Machine-learning estimates, not calculations

According to ML-HSE06, a Ge atom occupying a Ga site next to a Li_i interstitial in wurtzite GaN has a binding energy (positive if they attract) (Ge_Ga(+1) + Li_i(+1) + 2 e⁻ → Ge_Ga–Li_i(0)) of -0.47 eV.
At the surrogate HSE06 level, K on the Be sublattice directly beside S at a site normally held by O in wurtzite BeO (remark: shallow levels aren't counted) shows a ε(0/-1) above the valence band maximum of 3.1 eV.
According to estimated HSE06, a complex of strontium on the zirconium site and tungsten replacing a zirconium atom in monoclinic ZrO2 has a pair binding energy for a Fermi level at mid-gap of 1.13 eV.
According to estimated HSE06, the Ga_Si–V_Si complex in the +1 charge state in Si (diamond-cubic) has an activation energy for migration of 1.55 eV.
According to ML-r2SCAN, the N interstitial carrying total charge -3 in monoclinic HfO2 has a hopping barrier for long-range diffusion of 2.33 eV.
According to ML-r2SCAN, mobile interstitial Ru in charge state +1 in ZnO (wurtzite) has a migration energy of 0.91 eV.
According to surrogate HSE06, Li on Y's site next to a vacancy of Y in C-type Y2O3 has a fixed-charge binding energy for Li_Y(-1) + v_Y(0) → Li_Y–v_Y(-1) of 1.49 eV.
At the estimated HSE06 level, Cu in place of one Hf atom paired with an extra, interstitial Co atom in hafnon, HfSiO4 shows a defect-pair binding energy for Cu_Hf(-2) + Co_i(+2) → Cu_Hf–Co_i(0) of 3.34 eV.
At the ML-estimated HSE06 level, Al on C's site next to P on Si's site in 4H-SiC [P63mc] shows a binding energy (positive if they attract) (Fermi level at the valence band's top) of 0.11 eV.
According to ML-predicted HSE06, the C_As substitutional defect in the first coordination shell of Hf substituting for Ga in CuAu-I ordered InGaAs2 (an ordered alloy) has a binding energy (positive if they attract) (C_As(-1) + Hf_Ga(+1) → C_As–Hf_Ga(0)) of 0.53 eV.
According to ML-predicted HSE06, Li in place of one Zn atom paired with S at a Te site in ZnTe [F-43m] has a fixed-charge binding energy for Li_Zn(-1) + S_Te(0) → Li_Zn–S_Te(-1) of 0.34 eV.
According to ML-predicted HSE06, Sb at a Mg site next to a Zn atom occupying a Mg site in rock-salt MgO has a E_B (neutral) of 0.27 eV.